Output of a DFT surrogate for known or invented materials (not simulated directly):

When trigonal GeO2(10-10) on top of hexagonal GaN(10-10) is calculated with ML-r²SCAN+rVV10 with HSE06 band edges, the band offset VBM(GeO2) − VBM(GaN) is -1.93 eV.

We ran ML-r²SCAN+rVV10 with HSE06 band edges on cubic GaN(110) on top of AlGaAs2(100) [zincblende (110)], lattice match 2 and found that its band offset VBM(GaN) − VBM(AlGaAs2) is -1.62 eV.

When ZnTe(110) on top of LaSb5O12(10-11) is calculated with ML-r²SCAN+rVV10 with HSE06 band edges, the band offset VBM(ZnTe) − VBM(LaSb5O12) is 2.55 eV.

When Y2Si2O7(010) on top of PbSe(100) is calculated with ML-r²SCAN+rVV10 with HSE06 band edges, the band offset VBM(Y2Si2O7) − VBM(PbSe) is -3.09 eV.

We ran ML-r²SCAN+rVV10 with HSE06 band edges on BaI2(100) on top of ZnSnF6(01-12) and found that its band offset VBM(BaI2) − VBM(ZnSnF6) is 4.48 eV.

We ran ML-r²SCAN+rVV10 with HSE06 band edges on Ca2ZnN2(001) on top of Ge4As2Te7(0001) and found that its band offset VBM(Ca2ZnN2) − VBM(Ge4As2Te7) is -0.06 eV.

We ran ML-r²SCAN+rVV10 with HSE06 band edges on CuAlTe2(001) on top of HfSiO4(100) and found that its band offset VBM(CuAlTe2) − VBM(HfSiO4) is 3.36 eV.

When R-3m MgCN2(01-12) on I4/mmm Ca4P2O(001) is calculated with ML-r²SCAN+rVV10 with HSE06 band edges, the band offset VBM(MgCN2) − VBM(Ca4P2O) is -2.35 eV.

We ran ML-r²SCAN+rVV10 with HSE06 band edges on cubic ZnS(110) on top of t-ZrO2(100), lattice match 2 and found that its band offset VBM(ZnS) − VBM(ZrO2) is 2.15 eV.

When K2SO4(001) on top of Si(100) is calculated with ML-r²SCAN+rVV10 with HSE06 band edges, the band offset VBM(K2SO4) − VBM(Si) is -4.10 eV.

We ran ML-r²SCAN+rVV10 with HSE06 band edges on Pmmm KAuO2(011) on I222 Ag2BaSnS4(001), fit 2 and found that its band offset VBM(KAuO2) − VBM(Ag2BaSnS4) is -1.60 eV.

We ran ML-r²SCAN+rVV10 with HSE06 band edges on rhombohedral LaAlO3(01-12) on top of SiO2(001) [P43212] and found that its band offset VBM(LaAlO3) − VBM(SiO2) is 2.35 eV.

When RbLuSe2(10-14) on top of Ge(110) is calculated with ML-r²SCAN+rVV10 with HSE06 band edges, the band offset VBM(RbLuSe2) − VBM(Ge) is -1.41 eV.

When Pnma BaI2(001) on Fd-3m La2Zr2O7(110) is calculated with ML-r²SCAN+rVV10 with HSE06 band edges, the band offset VBM(BaI2) − VBM(La2Zr2O7) is 1.32 eV.

We ran ML-r²SCAN+rVV10 with HSE06 band edges on LaSF(001) on top of ZnO(10-10) and found that its band offset VBM(LaSF) − VBM(ZnO) is 0.40 eV.

When Fm-3m Mg2Ge(110) on Fd-3m Sr2Nb2O7(110) is calculated with ML-r²SCAN+rVV10 with HSE06 band edges, the band offset VBM(Mg2Ge) − VBM(Sr2Nb2O7) is 2.92 eV.

We ran ML-r²SCAN+rVV10 with HSE06 band edges on Zn2V2O7(021) on top of GdTaO4(001) (remark: 4f levels left out) and found that its band offset VBM(Zn2V2O7) − VBM(GdTaO4) is 0.15 eV.

When ZnGeAs2(101) on top of GaAs(110) is calculated with ML-r²SCAN+rVV10 with HSE06 band edges, the band offset VBM(ZnGeAs2) − VBM(GaAs) is 0.21 eV.

When Fm-3m SrS(100) on Pnma GeSe(001) is calculated with ML-r²SCAN+rVV10 with HSE06 band edges, the band offset VBM(SrS) − VBM(GeSe) is -1.26 eV.

When CsAuCl3(001) on top of t-ZrO2(001) is calculated with ML-r²SCAN+rVV10 with HSE06 band edges, the band offset VBM(CsAuCl3) − VBM(ZrO2) is 2.83 eV.

We ran ML-r²SCAN+rVV10 with HSE06 band edges on SiO2(110) [I-42d] on top of AgInS2(101) and found that its band offset VBM(SiO2) − VBM(AgInS2) is -3.48 eV.

When GaP(110) on top of CsBr(100) [Fm-3m] is calculated with ML-r²SCAN+rVV10 with HSE06 band edges, the band offset VBM(GaP) − VBM(CsBr) is 1.50 eV.

When Na2Te(111) on top of Ba4Sb2O(101) is calculated with ML-r²SCAN+rVV10 with HSE06 band edges, the band offset VBM(Na2Te) − VBM(Ba4Sb2O) is -1.65 eV.

When hexagonal MoS2(0001) on top of MgTe(10-10), lattice match 2 is calculated with ML-r²SCAN+rVV10 with HSE06 band edges, the band offset VBM(MoS2) − VBM(MgTe) is 0.05 eV.